Surrogate-model predictions (not simulated directly).

| crystal | symmetry | case | functional | remark | result |
|---|---|---|---|---|---|
| Re(0001) on ZnTiO3(0001) (ilmenite structure) | - | - | ML-r2SCAN+rVV10 with HSE06 band edges | - | E_c − E_F at the interface 1.64 eV |
| Na2ScInSe4 | C2/c | - | ML-r2SCAN+rVV10 | - | average lattice thermal conductivity κ_L at room temperature without isotope scattering (Boltzmann transport equation, r2SCAN) 1.52 W/mK |
| In0.1875Al0.0625Ga0.75As/Hg0.625Zn0.25Mg0.125S on GaAs(001) | - | - | ML-HSE06+SOC | this method failed a lab check | valence band discontinuity ΔE_v (positive if higher in In0.1875Al0.0625Ga0.75As) 0.95 eV |
| TiTa5Al5 | P3m1 | (11-20) surface plane | ML-RPBE | - | O adsorption energy (RPBE) -2.32 eV |